None of the values below was calculated or measured; each is a machine-learned estimate of what the named method would yield. Some random noise has been added.

The short answer is that the ML-estimated DFT (r2SCAN) segregation energy per dopant atom for an interstitial Hf atom sitting between the V<sub>3</sub>Ge (relaxed from COD 1538974) film and the Si(110) surface (remark: an idealized interface) is -3.1 eV.
Density functional theory with ML-estimated DFT (r2SCAN) puts the interfacial segregation energy (energy at the preferred interface site, taking the semiconductor interior as zero) for a single Au interstitial sitting between the TaRh<sub>3</sub> (relaxed from COD 1537859) film and the Si(100) surface (remark: an idealized interface) at -2.2 eV.
When an extra O atom between lattice sites at the interface that Si(110) forms with Ni<sub>2</sub>Ge (Co2Si type) (remark: an idealized interface) is treated with ML-estimated DFT (r2SCAN), the segregation energy (minimum dopant energy over interface sites minus its energy within the semiconductor) is about -0.1 eV.
Checked the ML-estimated DFT (r2SCAN) segregation energy per atom (most stable interface position minus a position inside the semiconductor) for an interstitial Cl atom at the interface of Bi on Si(100) (remark: an idealized interface) and got about -4.46 eV.
The ML-estimated DFT (r2SCAN) prediction for the interfacial segregation energy (energy at the preferred interface site, taking the semiconductor interior as zero) of substitutional In at the interface that Si(100) forms with YH<sub>2</sub> (remark: an idealized interface) is -1.2 eV.
In this work, the segregation energy (final minus initial energy as the dopant leaves the semiconductor interior for the best interface site) for ScGe on Ge(111) with N at an interstitial site at the interface (remark: an idealized interface) at the ML-estimated DFT (r2SCAN) level is -3.2 eV.
Density functional theory with ML-estimated DFT (r2SCAN) puts the segregation energy (final minus initial energy as the dopant leaves the semiconductor interior for the best interface site) for the Be_Si substitutional defect at the interface between HfN and SiGe(110) (remark: an idealized interface) at -0.2 eV.
The ML-estimated DFT (r2SCAN) result for the interfacial segregation energy (energy at the preferred interface site, taking the semiconductor interior as zero) of W at an interstitial site at the junction of Nb<sub>3</sub>Au<sub>2</sub> and SiGe(110) (remark: an idealized interface) is about -3.3 eV.
ML-estimated DFT (r2SCAN) bulk-to-interface segregation energy for an extra Cu atom between lattice sites at the Re<sub>2</sub>P/Si(100) interface (remark: an idealized interface): about -1.76 eV.
Estimated segregation energy (dopant energy at the best interface site minus that inside the semiconductor) for the ScZn/Si(100) heterointerface hosting one Pd atom in an interstitial position (remark: an idealized interface) (ML-estimated DFT (r2SCAN)): -2.2 eV.
The ML-estimated DFT (r2SCAN) prediction for the segregation energy (energy change on moving the dopant from inside the semiconductor to its most stable interface site) of a substitutional B atom where MoAl<sub>5</sub> meets Si(111) (remark: an idealized interface) is -0.79 eV.
For one Au atom in an interstitial position at the junction of Ag and Ge(100) (remark: an idealized interface), the ML-estimated DFT (r2SCAN) interface segregation energy (lowest-energy interface site minus semiconductor bulk site) is -2.2 eV.
This section concerns the Be_Si substitutional defect at the junction of NbPtSi (relaxed from COD 1522281) and Si(100) (remark: an idealized interface), whose bulk-to-interface segregation energy in ML-estimated DFT (r2SCAN) is -2.09 eV.
For an interface between IrSi and SiGe(110) containing an extra Ag atom between lattice sites (remark: an idealized interface), the interface segregation energy at the ML-estimated DFT (r2SCAN) level of theory is -2.5 eV.
For B substituting for Si located at the SiGe(100)/RhO<sub>2</sub> boundary (remark: an idealized interface), the bulk-to-interface transfer energy (dopant energy at the best interface site minus that in the semiconductor) expected from ML-estimated DFT (r2SCAN) is about -1.7 eV.
Note on the EuSi<sub>2</sub>/Si(110) heterointerface hosting an interstitial Nb atom (remark: an idealized interface): segregation energy (best interface site versus semiconductor bulk, negative values favour pile-up) with ML-estimated DFT (r2SCAN) is -3.05 eV.
Modelling an interface between Pd<sub>2</sub>Ge and SiGe(100) containing the Co interstitial (remark: an idealized interface) with ML-estimated DFT (r2SCAN), one finds that the segregation energy per dopant atom is about -1.8 eV.
Method: ML-estimated DFT (r2SCAN); property: interfacial dopant segregation energy; structure: one As atom in place of a host Si atom placed at the LaC<sub>2</sub>-on-Si(100) interface (remark: an idealized interface); value: about -1.7 eV.
